Surrogate-model predictions

According to ML-r2SCAN+rVV10, I4/mmm TiGa3(101) on P63/mmc Ru(10-10) has a work of separation W_sep of 4.39 J/m2.